Neural-network predictions for possibly hypothetical materials (not calculations):

With ML-r²SCAN, we obtain for Ti0.88Ga0.12O1.94 glass (remark: a learned potential made the glass) a static dielectric constant of 28.6. With ML-r²SCAN, we obtain for MnPr2Se5Sr (I4/mcm, #140) (300 K) a phonon thermal conductivity of the isotopically pure crystal of 0.74 W/m·K. Calculations on a neutral Si vacancy in Be23Si5N22 (Pm) (Si-rich) with ML-r²SCAN yield an E_f of 6.68 eV. With ML-r2SCAN+rVV10, we obtain for the (013) surface of Sr3TeS2 (Immm) a surface formation energy of 0.56 J/m².